Estimates, from a fitted model

# ML-estimated volume per atom [Å³]; ML-estimated enthalpy of formation ΔH_f [eV/atom]; ML-estimated bulk modulus [GPa]; ML-estimated Debye temperature [kelvin]
K2P3: 28.5, -0.52, 20, 266
RbDyWNiO6: 12.81, -2.52, 130, 385
cubic Sr3Se2Cl2 (I213, cubic): 29.4, -2.53, 40, 245
Ca2ErC2O6F3: 11.92, -3.01, 90, 416
InBr4H6Te5: 24.7, -0.26, 12, 135
PPb2ClO7: 15.26, -1.29, 44, 221
Ba3Be6CoP7: 18.14, -0.80, 68, 428
K4ZrS4: 30.7, -1.62, 21, 214